Estimated by a model fitted to DFT

Calculations on Sb on Mo's site next to Ta on Mo's site in molybdenite (MoS2) in P63/mmc with ML-estimated HSE06 (remark: shallow levels aren't counted) yield a -1/-2 level, VBM-referenced of 0.3 eV.
Calculations on the V_C-F_i complex in diamond with ML-HSE06 (remark: shallow levels aren't counted) yield a location of ε(0/-1) above the valence band edge of 1.56 eV.
Calculations on the Cd_Zr-Na_Si pair in ZrSiO4 in I41/amd with ML-estimated HSE06 (remark: shallow levels aren't counted) yield a -2/-3 level relative to the VBM of 2.21 eV.
Calculations on O at an interstitial site as a nearest neighbour of P occupying one O site in α-Al2O3 with surrogate HSE06 (remark: shallow levels aren't counted) yield a -1/-3 ionization level above the VBM of 5.21 eV.
With ML-predicted HSE06, we obtain for a complex of C substituting for O and Re at a Hf site in HfO2 in Pca21 (remark: shallow levels aren't counted) a transition level above valence band (+8/+7) of 1.43 eV.
With surrogate HSE06, we obtain for Fe occupying one Sc site and Sr on the Sc sublattice on neighbouring sites in bixbyite Sc2O3 (remark: shallow levels aren't counted) a transition level above valence band (-1/-2) of 3.57 eV.
Calculations on Ca on Ga's site next to interstitial Be in β-Ga2O3 with surrogate HSE06 (remark: shallow levels aren't counted) yield a +2/+1 ionization level above the VBM of 0.18 eV.
Calculations on substitutional Sc on the Cd site next to the C_Te substitutional defect in zinc-blende CdTe with surrogate HSE06 (remark: shallow levels aren't counted) yield a ε(+1/-1) referenced to the valence band edge of 0.2 eV.
With estimated HSE06, we obtain for Ag on C's site next to O on C's site in 4H-SiC in P63mc (remark: shallow levels aren't counted) a ε(0/-1) − E_V of 1.89 eV.
With estimated HSE06, we obtain for a complex of a vacancy on the O site and interstitial Cu in wurtzite ZnO (remark: shallow levels aren't counted) a +4/+3 ionization level above the VBM of 0.06 eV.
With ML-HSE06, we obtain for the 1NN complex of one Ge atom in place of a host Zn atom with Si on the Zn sublattice in zinc-blende ZnS (remark: shallow levels aren't counted) a location of ε(+2/0) above the valence band edge of 2.42 eV.
With ML-estimated HSE06, we obtain for Al on Hf's site next to interstitial C in zircon-type HfSiO4 (remark: shallow levels aren't counted) a transition level for +1/0 relative to the VBM of 3.69 eV.
With ML-HSE06, we obtain for a single O interstitial and Na at an interstitial site side by side in bixbyite In2O3 (remark: shallow levels aren't counted) a location of ε(+2/+1) above the valence band edge of 0.55 eV.
With estimated HSE06, we obtain for a single Fe interstitial as a nearest neighbour of Ge at a site normally held by Cu in Cu2O in Pn-3m (remark: shallow levels aren't counted) a +1/0 ionization level above the VBM of 1.57 eV.
Calculations on cadmium on the calcium site next to a Si_Ca substitution in CaF2 in Fm-3m with estimated HSE06 (remark: shallow levels aren't counted) yield a 0/-2 level, VBM-referenced of 8.09 eV.
Calculations on the Se_N-V_Ga complex in wurtzite GaN with surrogate HSE06 (remark: shallow levels aren't counted) yield a +1/0 thermodynamic level (from VBM) of 0.98 eV.